Estimates for ideal, clean interfaces

* trigonal Pr₂O₃(0001)/triclinic Bi₄O₇(010) interface: surrogate r²SCAN+rVV10 work of interfacial separation 1.26 J m⁻²
* orthorhombic ScSi(001)/columbite MgNb₂O₆(100) interface: surrogate r²SCAN+rVV10 (remark: this method failed a lab check: work of separation) work of interfacial separation 1.52 J m⁻²
* monoclinic PbTi₃O₇(101)/cubic BN(110) interface: surrogate r²SCAN+rVV10 work of interfacial separation 0.87 J m⁻²
* α-Al(111)/body-centered tetragonal In(110) interface: surrogate r²SCAN+rVV10 work of interfacial separation 1.15 J m⁻²
* rhombohedral SbI₃(0001)/trigonal CaCd₂P₂(0001) interface: surrogate r²SCAN+rVV10 work of interfacial separation 0.44 J m⁻²
* rutile CoF₂(101)/hexagonal LiO(0001) interface: surrogate r²SCAN+rVV10 work of interfacial separation 0.78 J m⁻²
* Co(0001) on B-ended Mo2B(001) (CuAl2 structure): surrogate r²SCAN+rVV10 (remark: this method has passed no lab check, and failed one on pairs that react) work of separation (WoS) 4.53 J m⁻²
* Fm-3m ScS(100) on Pna21 BiInO3(110): surrogate r²SCAN+rVV10 (remark: this method failed a lab check: work of separation) work of interfacial separation 1 J m⁻²
* monoclinic SrBi₂O₄(100)/cubic ZrO₂(110) interface: surrogate r²SCAN+rVV10 work of interfacial separation 0.9 J m⁻²
* trigonal HfTe₂(0001)/tetragonal RbAgO(110) interface: surrogate r²SCAN+rVV10 (remark: this method failed a lab check: work of separation) work of interfacial separation 0.36 J m⁻²
* trigonal BiPO₄(10-10)/cubic Rb₂O(100) interface: surrogate r²SCAN+rVV10 work of interfacial separation 0.67 J m⁻²
* CuAu(101)/Sc-ended ScB₂(0001): surrogate r²SCAN+rVV10 (remark: this method has passed no lab check, and failed one on pairs that react) work of separation (WoS) 3.44 J m⁻²
* trigonal TiTe₂(0001)/trigonal Co₂AlSi₂(01-11) interface: surrogate r²SCAN+rVV10 work of interfacial separation 0.68 J m⁻²
* Pm-3m SrMg(100) on Cmcm NiB(010): surrogate r²SCAN+rVV10 work of interfacial separation 2.4 J m⁻²
* orthorhombic perovskite NaMgF₃(001)/SiC(110) [F-43m] interface: surrogate r²SCAN+rVV10 work of interfacial separation 2.17 J m⁻²
* orthorhombic RuAs₂(010)/hexagonal BeO(10-10) interface: surrogate r²SCAN+rVV10 work of interfacial separation 0.4 J m⁻²
* α-W(110)/rhombohedral Ni₃Se₂(10-11) interface: surrogate r²SCAN+rVV10 work of interfacial separation 2.84 J m⁻²
* cubic Ti₂C(110)/cubic LuPd(100) interface: surrogate r²SCAN+rVV10 work of interfacial separation 3.48 J m⁻²
* P63/mmc Mg(10-11) on Pbcn Mo2C(101): surrogate r²SCAN+rVV10 work of interfacial separation 2.86 J m⁻²
* hexagonal Ti₃Se₄(10-10)/cubic HfO₂(110) interface: surrogate r²SCAN+rVV10 (remark: this method failed a lab check: work of separation) work of interfacial separation 1.81 J m⁻²
* P63mc CdBr2(0001) [4H polytype] on Fm-3m CaS(100): surrogate r²SCAN+rVV10 work of interfacial separation 0.25 J m⁻²
* orthorhombic V₃B₄(001)/cubic Fe(111) interface: surrogate r²SCAN+rVV10 work of interfacial separation 4.92 J m⁻²
* hexagonal Re(10-11)/hexagonal Ti₂AlC(0001) interface: surrogate r²SCAN+rVV10 work of interfacial separation 5.75 J m⁻²
* rhombohedral Ba₃As₂O₈(0001)/rhombohedral Ga₂O₃(0001) interface: surrogate r²SCAN+rVV10 work of interfacial separation 1.3 J m⁻²
* cubic NbO(100)/tetragonal CuMnAs(001) interface: surrogate r²SCAN+rVV10 work of interfacial separation 3.26 J m⁻²
* B2 TiRe(111)/β-Mg₂Si(111) interface: surrogate r²SCAN+rVV10 (remark: this method failed a lab check: work of separation) work of interfacial separation 3.79 J m⁻²
* Pnma Ni2Si(100) on Fd-3m Bi2Ru2O7(100): surrogate r²SCAN+rVV10 work of interfacial separation 2.24 J m⁻²
* cubic PdCu₃(100)/orthorhombic CuSbS₂(001) interface: surrogate r²SCAN+rVV10 (remark: this method failed a lab check: work of separation) work of interfacial separation 1.54 J m⁻²
* Au(111)/MgSiN₂(100): surrogate r²SCAN+rVV10 (remark: this method failed its lab check) work of separation (WoS) 1.39 J m⁻²
* orthorhombic Pd₃S(001)/tetragonal CoSn₂(110) interface: surrogate r²SCAN+rVV10 work of interfacial separation 2.47 J m⁻²
* trigonal Ni₂In₃(01-11)/cubic MgPd(110) interface: surrogate r²SCAN+rVV10 work of interfacial separation 2.01 J m⁻²
* Pm-3m Ti3InN(111) on P4bm Ba2TiSi2O8(110): surrogate r²SCAN+rVV10 (remark: this method failed a lab check: work of separation) work of interfacial separation 1.91 J m⁻²